formula	space group	theory	bulk modulus [GPa]
K3Na5Tl2Si10O25	P-3	ML-r²SCAN+rVV10	55
Pd4IrPuO12	R-3, no. 148	ML-r²SCAN	126